Surrogate-model predictions

Cmcm TiSi2(010) on Fd-3m LaRh2(100) / ML-r²SCAN+rVV10 / work of separation per unit area 3.78 J m-2
P63/mmc NbSe2(0001)/P63/mcm Ti5Si3(10-10) junction / ML-r²SCAN+rVV10 / work of separation per unit area 2.82 J m-2
I4/m Nb5Te4(110)/Pm-3m TbZn(100) junction / ML-r²SCAN+rVV10 / work of separation per unit area 1.91 J m-2
Pm-3m LaMg(110)/I4/mmm TiGa3(112) junction / ML-r²SCAN+rVV10 / work of separation per unit area 2.21 J m-2
I4/m Ti5Se4(100)/P63/mmc PtSn(10-11) junction / ML-r²SCAN+rVV10 / work of separation per unit area 1.31 J m-2
Sr-terminated SrZrO3(010) (orthorhombic perovskite structure) covered by Ta(110) / ML-r²SCAN+rVV10 (remark: this method failed a lab check: a work of adhesion's change between two substrates) / interface separation energy 1.41 J m-2
Pm-3m NdB6(111)/P63/mmc Os(0001) junction / ML-r²SCAN+rVV10 / work of separation per unit area 3.36 J m-2
Im-3m Na(110)/Pbam Pb3O4(110) junction / ML-r²SCAN+rVV10 (remark: this method failed a lab check: work of separation) / work of separation per unit area 1.21 J m-2
P42/mnm MoO2(101)/P2/c YTaO4(001) junction / ML-r²SCAN+rVV10 (remark: this method failed a lab check: work of separation) / work of separation per unit area 2.48 J m-2
Pm-3n V3Si(100) on I4/mmm TiAl3(001) / ML-r²SCAN+rVV10 / work of separation per unit area 3.81 J m-2
Im-3m Li(110)/P4/mmm TiAlN2(001) [rock salt (100)] junction / ML-r²SCAN+rVV10 / work of separation per unit area 1.45 J m-2
Pm-3n Cr3Si(100) on P4/mbm Ta3B2(110) / ML-r²SCAN+rVV10 / work of separation per unit area 5.17 J m-2